Estimates, from a fitted model

For each compound: ML-estimated Debye temperature [K]; ML-estimated enthalpy of formation from the elements [eV/atom]; ML-estimated average atomic volume [Å³]; ML-estimated Youngs modulus [gigapascals]
NaTeGeSe | 172 -0.62 27.8 30
MnMg6N5 | 650 -0.9 12.00 190
Cr2GeN (P63/mmc) | 482 -0.40 11.39 210
TaSeO | 222 -1.8 17.30 100
Pt0.3629Co0.0191In2.608Se4 | 188 -0.61 27.3 44
YC2Bi2Te2O4 | 203 -1.3 20.3 53
CuMn6Al6 | 521 -0.26 13.58 190
PtAl3Mn2 | 424 -0.54 14.22 190
LuAg0.96Au0.04Ge | 292 -0.62 19.58 140
Cr0.9Fe0.1 | 571 0.07 12.03 280
ZnSr2O3 | 405 -2.7 14.95 130
Dy2Si5Cu3 | 433 -0.54 16.18 170
Fe0.88Ni0.12 | 424 -0.01 11.92 180
Mg3Sb1.97Te0.03 | 227 -0.49 26.3 40
Mo2Mg4H2Se6O23 | 340 -1.6 13.10 63
V5Ge | 498 -0.26 13.63 210
S2Ni3B | 368 -0.43 12.16 140
Ba0.3Sr0.7As2Pd2 | 265 -0.8 20.1 100
H2Na4Ti2O5 | 457 -2.1 12.17 80
In5Cd4RbS12 | 217 -0.8 24.2 50
In0.9Al0.1S | 211 -0.74 24.1 47
KCoCl3 | 212 -1.6 24.3 26
Nb0.58Zr0.42 | 205 -0.04 20.1 65
O4Rh0.25Ti0.75Sr2 | 470 -3.1 13.42 180